hexagonal BN (0001)/tetragonal BaHfN₂ (001) stack, coincidence cell 2 / ML-r2SCAN+rVV10 with HSE06 band edges / VBO (BN − BaHfN₂): -4.10 eV
MgO [Fm-3m], Y on Mg's site, in the growth that favours it most / ML-r2SCAN with HSE06 band edges (remark: further charges may be stable) / formation energy (E_F = E_g/2): 0.10 eV
monoclinic Li₆Hf₂TiPo₉ [P2₁] / ML-r2SCAN+rVV10 / estimated band gap E_g: 0.58 eV
Bi on c-BN(110) / ML-r2SCAN with HSE06 band edges (remark: this method failed a lab check) / electron injection barrier: 2.21 eV
orthorhombic ZrGeTe₄ (010)/orthorhombic LaOS (201) stack / ML-r2SCAN+rVV10 with HSE06 band edges / VBO (ZrGeTe₄ − LaOS): 0.41 eV
tetragonal UVSb(110) [I4/mmm] / ML-r²SCAN / surface formation energy: 1.21 J m⁻²
tetragonal BaCaTe₄ [P4/nbm], substitutional O on the Te site, Δμ at the growth limit of lowest defect ΔH_f / ML-r2SCAN+rVV10 with HSE06 band edges (remark: further charges may be stable) / formation energy (E_F = E_g/2): 1.77 eV
orthorhombic MgGeN₂ (010)/olivine-type BeAl₂O₄ (100) stack / ML-r2SCAN+rVV10 with HSE06 band edges / VBO (MgGeN₂ − BeAl₂O₄): 1.28 eV
LaV3 [P63/mmc], (10-10) surface / ML-r²SCAN / vacuum work function: 2.72 eV
hexagonal Al₅C₃N (0001)/tetragonal Na₂HgO₂ (110) / ML-r2SCAN+rVV10 (remark: this method failed a lab check) / interfacial work of separation: 0.79 J m⁻²
monoclinic Gd₂HfB₄(010) [C2/m] / ML-RPBE / N adsorption energy (RPBE): -1.81 eV
junction between LaScO₃ and Ba₀.₅Pb₀.₅Hf₀.₅Ti₀.₅O₃, coherently strained to (001)-oriented KTa₀.₇₅Sb₀.₂₅O₃ / an ML model of a dielectric-dependent hybrid+SOC (remark: this method failed a lab check) / VBO (LaScO₃ − Ba₀.₅Pb₀.₅Hf₀.₅Ti₀.₅O₃): -0.64 eV
triclinic Al₃In₄Ga₉P₁₆ [P1], missing P atom / ML-HSE (remark: further charges may be stable) / acceptor ionization energy (0/−): 1.33 eV
Ba5Mg15P16 [Cmce] / ML-r²SCAN / m_h: 1.05 m_e
Co₄₅Si₃₅Zr₁₂Mo₈ amorphous alloy / ML-r²SCAN (remark: a learned potential made the glass; the modulus is about 15% above a fully relaxed glass's) / elastic modulus: 181 GPa
SMoO6 [P-43m] / ML-r²SCAN / bulk modulus K: 89 GPa